Values estimated by a neural network for possibly hypothetical materials

[an ML model of a dielectric-dependent hybrid + SOC] Pb₀.₅Sr₀.₅SnO₃–KNb₀.₅Ta₀.₅O₃ heterointerface on NdGaO₃(001) (remark: this method failed a lab check): VBO (Sr₀.₅Pb₀.₅SnO₃ − KTa₀.₅Nb₀.₅O₃) = 0.84 eV
[an ML model of a dielectric-dependent hybrid + SOC] PbTiO₃–AgTaO₃ heterointerface on SrZr₀.₇₅Sn₀.₂₅O₃(001) (remark: this method failed a lab check): VBO (PbTiO₃ − AgTaO₃) = 0.47 eV
[an ML model of a dielectric-dependent hybrid + SOC] NaNbO3/LaScO3 on LaScO3(001) (remark: this method failed a lab check): VBO (NaNbO₃ − LaScO₃) = 0.28 eV
[an ML model of a dielectric-dependent hybrid + SOC] KTaO₃–Ba₀.₅Pb₀.₅Hf₀.₂₅Ti₀.₇₅O₃ heterointerface on YAl₀.₂₅Lu₀.₇₅O₃(001) (remark: this method failed a lab check): VBO (KTaO₃ − Ba₀.₅Pb₀.₅Hf₀.₂₅Ti₀.₇₅O₃) = -0.79 eV